| Crystal | Space group | System | Theory | Remark | Result |
|---|---|---|---|---|---|
| VOSeCl₇ | #2 | - | ML-HSE06 | - | estimated VBM–CBM gap 3.1 eV |
| Ag₂MgSiS₄ | #31 | Agᵢ migration, ion charge: 1, path: the easiest | ML-r2SCAN on a learned potential's paths | - | migration energy ΔE_m 0.1 eV |
| Sr₉Cu₂Ba₄O₁₄ | #12 | neutral O-site vacancy (VO), O-rich growth conditions | ML-r2SCAN | - | energy of formation 5.2 eV |
| MgSb8Te8Ru7 | P1 | - | ML-G0W0 with spin-orbit coupling | - | estimated VBM–CBM gap 0.8 eV |
| GaAs₁₋ₓSbₓ (x = 0.625)/Hg₀.₂₅Mg₀.₇₅S₀.₃₁₂₅Se₀.₆₈₇₅ heterojunction, coherently strained to (001)-oriented ZnS₀.₀₆₂₅Te₀.₉₃₇₅ | - | - | ML-HSE06 + SOC | this method failed a lab check | CBO (Hg₀.₂₅Mg₀.₇₅S₀.₃₁₂₅Se₀.₆₈₇₅ − GaAs₀.₃₇₅Sb₀.₆₂₅) 0.0 eV |
| Ca₄MgS₅ | #87 | V(S) migration, ion charge: -2, path: the easiest | ML-r2SCAN+rVV10 on a learned potential's paths | - | migration energy ΔE_m 1.7 eV |
| amorphous Ga₆As₂₅Se₆₉ (at.%) | - | - | ML-r2SCAN+D3 | a learned potential made the glass | formation energy per atom (ΔE_f) -0.1 eV per atom |
| BaSrGaNbO₆ | #216 | (210) surface plane | ML-r2SCAN | - | surface energy per unit area 1.3 J/m2 |